Neural-network predictions (not calculations):

Formula & Space group & Functional & Plasma energy ħω_p [eV] \\
\hline
ZnAg$_3$Mg & P2$_1$/c, monoclinic & ML-DFT-r2SCAN & 7.05 \\
Ti5Co2Ir4 & P-1 & ML-DFT-r2SCAN & 2.33 \\